Surrogate-model predictions

gallium(III) arsenide, Hf_i migration, 2+ charge state
functional: ML-estimated HSE06 hybrid DFT
migration barrier: 1.93 eV

zinc(II) selenide, diffusion of Se-site As via Se vacancies, 1+ charge state
functional: ML-estimated r2SCAN meta-GGA
migration barrier: 1.73 eV

4H-silicon carbide, nearest-neighbor C_Si–Li_C pair
functional: estimated HSE06 hybrid DFT
remark: shallow levels aren't counted
transition level above valence band (-2/-3): 2.76 eV

α-quartz GeO2 (space group P3121), Si on O's site next to Zr on Ge's site
functional: surrogate HSE06 hybrid DFT
remark: shallow levels aren't counted
transition level above valence band (-1/-2): 4.46 eV

monoclinic HfO2 (space group P21/c), Ca on Hf's site next to Se on O's site
functional: ML-predicted HSE06 hybrid DFT
remark: shallow levels aren't counted
transition level above valence band (0/-2): 2.5 eV

h-BN (space group P63/mmc), W on B's site next to interstitial Li
functional: ML-estimated HSE06 hybrid DFT
binding energy (positive if they attract) (Fermi level at the valence band's top): -1.86 eV

zinc-blende InP (space group F-43m), Te on P's site next to a vacancy of P
functional: estimated HSE06 hybrid DFT
binding energy (positive if they attract) (between neutral defects): 1.05 eV

cadmium telluride, diffusion of Te-site N via Te vacancies, 1- charge state
functional: surrogate HSE06 hybrid DFT
migration barrier: 1.99 eV

Ge (space group Fd-3m), Bi migration by the interstitial mechanism, diamond-cubic, charge +1
functional: ML-estimated r2SCAN meta-GGA
migration barrier: 1.28 eV

magnesia, nearest-neighbor Fe_Mg–Na_Mg pair
functional: ML-estimated HSE06 hybrid DFT
remark: shallow levels aren't counted
transition level above valence band (+1/0): 0.99 eV

tetragonal stannous oxide (space group P4/nmm, tetragonal), Nb_i migration, tetragonal, 2+ charge state
functional: estimated r2SCAN meta-GGA
migration barrier: 1.12 eV

monoclinic zirconium dioxide, nearest-neighbor Sn_Zr–H_i pair
functional: surrogate HSE06 hybrid DFT
binding energy (positive if they attract) (Sn_Zr(0) + H_i(+1) → Sn_Zr–H_i(+1)): 0.15 eV

wurtzite AlN (space group P63mc), Ba on Al's site next to interstitial N
functional: ML-HSE06 hybrid DFT
binding energy (positive if they attract) (Ba_Al(-1) + N_i(+1) → Ba_Al–N_i(0)): 1.34 eV

Si2N2O (space group Cmc21), Sr on Si's site next to interstitial Na
functional: ML-HSE06 hybrid DFT
remark: shallow levels aren't counted
transition level above valence band (0/-1): 1.87 eV

TiN (space group Fm-3m), Br migration by the vacancy mechanism, rock-salt, on N's site, paired with a vacancy of N
functional: ML-predicted r2SCAN meta-GGA
migration barrier: 3.43 eV

2H-WSe2 (space group P63/mmc), Ca on W's site next to Lu on W's site
functional: estimated HSE06 hybrid DFT
remark: shallow levels aren't counted
transition level above valence band (-2/-3): 1.34 eV

cubic diamond (carbon), nearest-neighbor Pt_C–Cl_i pair
functional: estimated HSE06 hybrid DFT
binding energy (positive if they attract) (Pt_C(0) + Cl_i(+1) → Pt_C–Cl_i(+1)): 2.26 eV

alpha-aluminum oxide, nearest-neighbor Li_Al–Si_Al pair
functional: ML-predicted HSE06 hybrid DFT
binding energy (positive if they attract) (Li_Al(-2) + Si_Al(-1) → Li_Al–Si_Al(-3)): -0.32 eV

β-gallium(III) oxide, nearest-neighbor Br_O–Vac_Ga pair
functional: surrogate HSE06 hybrid DFT
binding energy (positive if they attract) (Br_O(+1) + v_Ga(-2) → Br_O–v_Ga(-1)): 2.68 eV

silicon, nearest-neighbor P_Si–H_i pair
functional: ML-predicted HSE06 hybrid DFT
binding energy (positive if they attract) (P_Si(+1) + H_i(+1) → P_Si–H_i(+2)): -0.48 eV

β-silicon nitride, nearest-neighbor Fe_i–Li_i pair
functional: estimated HSE06 hybrid DFT
binding energy (positive if they attract) (Fe_i(0) + Li_i(+1) → Fe_i–Li_i(+1)): 0.41 eV

tetragonal titania (space group P42/mnm, tetragonal), Cr_i migration, rutile, 2+ charge state
functional: ML-predicted r2SCAN meta-GGA
migration barrier: 1.51 eV

tetragonal zirconium orthosilicate (space group I41/amd, tetragonal), Pt_i migration, zircon-type, neutral charge state
functional: ML-predicted r2SCAN meta-GGA
migration barrier: 0.63 eV

cubic BAs (space group F-43m), Ca on B's site next to a vacancy of B
functional: estimated HSE06 hybrid DFT
remark: shallow levels aren't counted
transition level above valence band (-1/-2): 1.19 eV